Task: estimate the ML-r²SCAN result for LiTa2O4N in Cmcm.
Answer: effective mass of a hole (m*<sub>h</sub>) 2.2 m0

Q: What does ML-r²SCAN+rVV10 give for ClFGeH<sub>22</sub>N<sub>8</sub>Si in P1, no. 1?
A: The effective mass of a hole (m*<sub>h</sub>) is 10 m0.

Task: estimate the ML-r²SCAN result for Ga<sub>2</sub>LiNdO<sub>6</sub>Rb<sub>2</sub> in Pbcm, no. 57.
Answer: effective mass of a hole (m*<sub>h</sub>) 7 m0

Q: What does ML-r²SCAN give for Nd3Si2O8Cl in Pnma?
A: The effective mass of a hole (m*<sub>h</sub>) is 4 m0.

Task: estimate the ML-r²SCAN+rVV10 result for AlHgSb<sub>3</sub>Si in C222<sub>1</sub>, no. 20.
Answer: effective mass of a hole (m*<sub>h</sub>) 0.28 m0

Q: What does ML-r²SCAN give for CaNa<sub>2</sub>O<sub>4</sub>Ti in P-1, no. 2?
A: The effective mass of a hole (m*<sub>h</sub>) is 8 m0.

Task: estimate the ML-r²SCAN+rVV10 result for CrRb<sub>2</sub>S<sub>2</sub> in Immm, no. 71.
Answer: effective mass of a hole (m*<sub>h</sub>) 7 m0

Task: estimate the ML-r²SCAN+rVV10 result for CsFrGa<sub>2</sub>Te<sub>4</sub> in P-1, no. 2.
Answer: effective mass of a hole (m*<sub>h</sub>) 1.2 m0

Task: estimate the ML-r²SCAN+rVV10 result for BrO<sub>2</sub>SbZn in P2<sub>1</sub>/m, no. 11.
Answer: effective mass of a hole (m*<sub>h</sub>) 1.1 m0

Task: estimate the ML-r²SCAN result for F<sub>6</sub>Na<sub>2</sub>Nb in P4<sub>2</sub>/mnm, no. 136.
Answer: effective mass of a hole (m*<sub>h</sub>) 32 m0

Task: estimate the ML-r²SCAN+rVV10 result for Rb(NH3)OH in P21/c.
Answer: effective mass of a hole (m*<sub>h</sub>) 11 m0

Task: estimate the ML-r²SCAN+U result for MgCoCr4O8 in I-4m2.
Answer: effective mass of a hole (m*<sub>h</sub>) 6 m0

Q: What does ML-r²SCAN+rVV10 give for MnSSe<sub>4</sub>Te<sub>4</sub> in I-4, no. 82?
A: The effective mass of a hole (m*<sub>h</sub>) is 1.2 m0.

Q: What does ML-r²SCAN+U give for GaIrO<sub>8</sub>PV in Cm, no. 8?
A: The effective mass of a hole (m*<sub>h</sub>) is 3 m0.

Task: estimate the ML-r²SCAN result for Na<sub>4</sub>S<sub>8</sub>UY<sub>3</sub> in R-3m, no. 166.
Answer: effective mass of a hole (m*<sub>h</sub>) 9 m0

Task: estimate the ML-r²SCAN result for Na<sub>3</sub>S<sub>8</sub>Y<sub>3</sub>Zr in R-3m, no. 166.
Answer: effective mass of a hole (m*<sub>h</sub>) 1.1 m0